# Neural-network predictions for possibly hypothetical materials (not simulated directly)

[ML-r2SCAN meta-GGA] IrZn14Al7Zr10Sr7 in P222, orthorhombic: E_f = -0.36 eV/atom
[ML-r2SCAN meta-GGA] PtSr4Sb2 in I-42d, tetragonal: E_f = -1.11 eV/atom
[ML-r2SCAN+U] Pd3CoBi2O8 in P-1, triclinic: E_f = -1.02 eV/atom
[ML-r2SCAN+rVV10] AuPO2(TeO3)2·H2O in P2_1, monoclinic: E_f = -1.24 eV/atom